## BaSrS3 (space group Pna21)
ML-HSE06 hybrid DFT results
optical permittivity ε_opt: 4.48

## Li2GaGePS3 (space group Cm)
ML-r2SCAN meta-GGA results
electronic part of the relative permittivity at the r²SCAN level: 5.52

## Ra2La4In3RhO14 (space group P2_1)
ML-r2SCAN meta-GGA results
optical permittivity ε_opt: 4.87

## La2(BiO3)(OH)·H2O (space group P1)
ML-r2SCAN and r2SCAN+rVV10 results
optical permittivity ε_opt: 4.23

## Tc3Ag2As6Se3S13 (space group P3m1)
ML-HSE06 hybrid DFT results
optical permittivity ε_opt: 9.0

## Pb2IF3 (space group C222_1)
ML-r2SCAN meta-GGA results
optical permittivity ε_opt: 4.41

## Ca2CoTaO6 (space group Fm-3m)
ML-HSE06 hybrid DFT results
optical permittivity ε_opt: 4.74

## TlLuO3 (space group R3c)
ML-r2SCAN meta-GGA results
electronic part of the relative permittivity at the r²SCAN level: 5.30

## Sn2MnSiTe4 (space group Cmc2_1)
ML-r2SCAN+rVV10 and PBEsol+U results
optical permittivity ε_opt: 16.9

## hafnium carbonate (space group P2_1/c)
ML-r2SCAN meta-GGA results
electronic part of the relative permittivity at the r²SCAN level: 3.06

## Ce3Ti7Zn3Rh2O26 (space group Pm)
ML-HSE06 hybrid DFT results
optical permittivity ε_opt: 5.82

## Sr4ZrO6 (space group R-3c)
ML-r2SCAN meta-GGA results
electronic part of the relative permittivity at the r²SCAN level: 3.77